ML estimates for materials that may not exist

Q: What does ML-r2SCAN with HSE06 band edges give for Zr3Ir on 4H-SiC(000-1) (remark: this method failed a lab check)?
A: The electron barrier height is 1.32 eV.

Q: What does ML-DFT (r2SCAN) give for Rh₃Si deposited on amorphous ZrO₂, with 7 O/nm² at the interface (remark: a learned potential made the glass)?
A: The work of adhesion W_ad for rigid separation is 2.84 J m-2.

Task: estimate the ML-DFT (PBEsol) result for rhombohedral Ga₄Pd₃Rh [R3̄m, No. 166].
Answer: intrinsic resistivity at 300 K 19.7 μΩ-cm

Q: What does ML-r2SCAN on a learned potential's paths give for Cl vacancy hopping in monoclinic Tb₅O₄(CO₃)₂Cl₃ [C2/c, No. 15] (ion charge: -1, path: the easiest)?
A: The migration energy is 0.95 eV.

Task: estimate the ML-DFT (r2SCAN) result for AlSi deposited on amorphous HfSiO₄ (remark: a learned potential made the glass; this method failed a lab check).
Answer: effective work function (EWF) 3.89 eV

Task: estimate the ML-r2SCAN+U result for hexagonal Rb₂MnBi₂PbF₁₂ [P6₃/mcm, No. 193].
Answer: electron effective mass 1.19 m₀

Task: estimate the ML-r2SCAN+rVV10 with HSE06 band edges result for a F substitutional on Se in trigonal WSeS [P3̄m1, No. 164] (remark: further charges may be stable).
Answer: E(0/1−) - E_VBM 1.33 eV

Task: estimate the ML-r2SCAN+rVV10 result for triclinic Nb₂Tl₂Ge₄Mo₃PbO₂₂ [P1̄, No. 2].
Answer: estimated energy band gap 2.22 eV